Rough figures, taken from calculations and perturbed at random

approximate HSE06 gives a nearest-neighbor pair of a vacant oxygen site and an In_Hf substitution in monoclinic HfO2 (P21/c) a -1/-2 transition level relative to the CBM (downward) of 0.31 eV.